Q: What does ML-r2SCAN+rVV10 give for SnAgY$_3$Se$_7$ (P6$_3$, hexagonal)?
A: The isotope-pure κ$_{ph}$ at room temperature, averaged over directions (BTE, r2SCAN) is 0.8 W/m-K.

Q: What does ML-DFT-r2SCAN give for Cu2SiSe3 (Cc)?
A: The isotope-pure κ$_{ph}$ at room temperature, averaged over directions (BTE, r2SCAN) is 3 W/m-K.